Surrogate-model predictions

Compound & Space group & System & Method & Remark & Result \\
\hline
baddeleyite-type HfO$_2$ & - & C dopant on a Hf site complexed with a K dopant on a Hf site & ML-DFT-HSE06 & - & binding energy for neutral pair from neutral constituents (energy cost of separating the pair) 2.31 eV \\
SiC & P63mc & H migration by the vacancy mechanism, 4H, on Si's site, paired with a vacancy of Si, charge +1 & ML-predicted DFT-r2SCAN & - & migration barrier 3.83 eV \\
AlN & - & Si dopant on an Al site complexed with interstitial C & surrogate DFT-HSE06 & shallow levels aren't counted & charge-state transition level (+1/0) referenced to the VBM 2.91 eV \\